- La2MgNi4Si3 (space group P21/c): ML-r²SCAN energy of formation -0.63 eV/atom
- Mg4In2Ni15(10-12) surface (space group P6_3/mmc): ML-r²SCAN surface energy 1.76 J/m2
- Al5RhLi4 (space group P4/mmm): ML-r²SCAN energy of formation -0.34 eV/atom
- ScInTe3 (space group Pnma): ML-r²SCAN+rVV10 (remark: without LO-TO splitting) top optical phonon 243 cm-1
- CuMg (space group P6_3/mmc): ML-r²SCAN bulk modulus 77 GPa
- In0.4375Al0.375Ga0.1875As/MgSe on Al0.5625Ga0.4375As(001): ML-HSE06 + spin-orbit coupling (remark: this method failed a lab check) hole barrier from the first layer into the second 1.76 eV
- Hf2Pd contact to InP(110): ML-r²SCAN interface energy -0.19 J/m²
- PdBi2 contact to single-layer GeSe: ML-r²SCAN+rVV10 unrelaxed work of separation 0.45 J/m²
- Ti4CN2 (space group P3_121): ML-r²SCAN bulk modulus 230 GPa
- amorphous As11Se52Te28S9: ML-r²SCAN (remark: a learned potential made the glass) static dielectric constant 17.0
- Mn6CrO7 (space group P2_1/c): ML-r²SCAN+U (remark: without LO-TO splitting) top optical phonon 564 cm-1
- SmPd2Sn (space group Pmma), (001) surface: ML-RPBE adsorption energy of CH3 by RPBE 0.91 eV
- ScRhTeO6 (space group P-31c): ML-HSE electronic permittivity 4.64
- Li2ScIO6 (space group R3), Cr on Sc's site: ML-r²SCAN with HSE06 band edges (remark: further charges may be stable) transition level above valence band (0/-1) 4.17 eV
- Hf2Co3Sn4Ir (space group Pc): ML-r²SCAN plasma frequency 2.34 eV
- InSnBr2Cl (space group Imm2), S-for-Cl substitution: ML-r²SCAN+rVV10 with HSE06 band edges (remark: further charges may be stable) transition level above valence band (0/-1) 0.09 eV